Calculated results with some random noise added

1. germanium, one Sn atom in place of a host Ge atom immediately neighbouring the Sn_Ge substitutional defect: approximate HSE06 binding energy with pair and constituents neutral -0.39 eV
2. zinc-blende SiGe (space group F-43m), P substituting for Si paired with the Si vacancy, an ordered alloy: approximate HSE06 (remark: P_Si–v_Si(-3) can rearrange into a lower defect; P_Si–v_Si can rearrange into a lower defect; P_Si(+1) can rearrange into a lower defect) Fermi-level-dependent binding energy at the conduction band's bottom 1.46 eV
3. In0.5Ga0.5As, with In and Ga in alternate (001) planes (the real alloy is mostly random), 1NN complex of an empty As lattice site with a vacancy on the In sublattice: approximate HSE06 (remark: v_In can rearrange into a lower defect) binding energy in the neutral charge state 2.31 eV
4. α-quartz SiO2, P on Si's site next to Sn on Si's site: approximate HSE06 defect-pair binding energy for P_Si(+1) + Sn_Si(-1) → P_Si–Sn_Si(0) 1.37 eV
5. diamond cubic Si (space group Fd-3m), nearest-neighbour pair of substitutional C on the Si site and the C-on-Si substitution: approximate HSE06 charge-conserving binding energy for C_Si(0) + C_Si(0) → C_Si–C_Si(0) -1.66 eV
6. quartz-type GeO2, P_Ge-V_O complex: approximate HSE06 (remark: P_Ge–v_O(0) is lower with its parts further apart) neutral-state association energy 0.02 eV
7. monoclinic ZrO2 (space group P21/c), Ga substituting for Zr immediately neighbouring Sr at a site normally held by Zr: approximate HSE06 (remark: the host may rearrange around Ga_Zr–Sr_Zr(0); the host may rearrange around Sr_Zr(0)) binding energy (positive if they attract) (Ga_Zr(0) + Sr_Zr(0) → Ga_Zr–Sr_Zr(0)) 1.06 eV
8. 2H-MoS2 (space group P63/mmc), C on S's site next to Se on S's site: approximate HSE06 (remark: C_S–Se_S(-1) has its parts in two layers) energy released by the reaction C_S(-1) + Se_S(0) → C_S–Se_S(-1) -0.11 eV
9. α-Al2O3, one O atom in an interstitial position with the Ga-on-Al substitution as its nearest neighbour: approximate HSE06 (remark: some electrons of Ga_Al–O_i(-4) may be the host's own; Ga_Al–O_i(-4) may not be converged; some electrons of Ga_Al(-2) may be the host's own) pair binding energy for a Fermi level at the conduction band's bottom -0.15 eV
10. wurtzite GaN (space group P63mc), calcium on the gallium site paired with phosphorus at a nitrogen site: approximate HSE06 (remark: Ca_Ga–P_N can rearrange into a lower defect) energy gain upon Ca_Ga(0) + P_N(+1) → Ca_Ga–P_N(+1) 0.98 eV
11. rutile SnO2 (space group P42/mnm), 1NN complex of a single H interstitial with an interstitial H atom: approximate HSE06 binding energy with the Fermi level at the conduction band's bottom -0.28 eV
12. 4H-SiC (space group P63mc), sulfur at a carbon site next to sulfur on the carbon site: approximate HSE06 fixed-charge binding energy (q = +1) 0.02 eV
13. monoclinic Ga2O3, nearest-neighbor pair of a Li_i interstitial and Li in place of one Ga atom: approximate HSE06 binding energy associated with Li_Ga(0) + Li_i(+1) → Li_Ga–Li_i(+1) 0.52 eV
14. InGaZnO4 (space group P2/m), single F atom replacing O adjacent to one Sn atom in place of a host In atom, an ordered alloy: approximate HSE06 E_B (neutral) -0.1 eV
15. w-AlN, interstitial H atom adjacent to the Sc_Al substitutional defect: approximate HSE06 E_B (neutral) 0.26 eV
16. zinc-blende CdTe, complex of an As_Te substitution and a missing Cd atom: approximate HSE06 (remark: As_Te–v_Cd(+3) can rearrange into a lower defect; As_Te–v_Cd can rearrange into a lower defect; the host may rearrange around As_Te(+1)) binding energy (attraction positive) for As_Te(+1) + v_Cd(0) + 2 h⁺ → As_Te–v_Cd(+3) 2.48 eV
17. bixbyite Y2O3, complex of substitutional Ca on the Y site and one Al atom in place of a host Y atom at nearest-neighbour separation: approximate HSE06 (remark: the host may rearrange around Al_Y–Ca_Y(+1)) energy released by the reaction Al_Y(+2) + Ca_Y(-1) → Al_Y–Ca_Y(+1) 0.85 eV
18. cubic diamond (C), complex of O substituting for C and As substituting for C at nearest-neighbour separation: approximate HSE06 binding energy (Fermi level at the valence band's top) -0.64 eV
19. monoclinic HfO2, substitutional Y on the Hf sublattice beside C on the O site: approximate HSE06 pair binding energy (C_O(+4) + Y_Hf(-1) → C_O–Y_Hf(+3)) 1.09 eV
20. zinc-blende GaAs (space group F-43m), complex of Se on the As site and Zn in place of one Ga atom: approximate HSE06 energy released by the reaction Se_As(+1) + Zn_Ga(-1) → Se_As–Zn_Ga(0) 0.73 eV
21. bixbyite In2O3 (space group Ia-3), F at an O site beside C on the O site: approximate HSE06 (remark: the host may rearrange around C_O–F_O(+5); C_O–F_O(+5) may not be converged; C_O(+6) may not be converged) binding energy with the Fermi level at mid-gap -1.41 eV
22. wurtzite BeO, F_O-H_i complex: approximate HSE06 energy gain upon F_O(+1) + H_i(+1) → F_O–H_i(+2) -1 eV
23. zinc-blende GaP (space group F-43m), nearest-neighbour configuration of a single Zn atom replacing Ga and the V_Ga defect: approximate HSE06 (remark: Zn_Ga–v_Ga(0) can rearrange into a lower defect; the host may rearrange around Zn_Ga–v_Ga(0); Zn_Ga–v_Ga can rearrange into a lower defect; v_Ga can rearrange into a lower defect) binding energy, neutral complex from neutral partners 0.91 eV
24. HfZrO4 (space group Pc), one Y atom in place of a host Zr atom directly beside Al on the Hf sublattice, an ordered alloy: approximate HSE06 fixed-charge binding energy (q = -2) 0.55 eV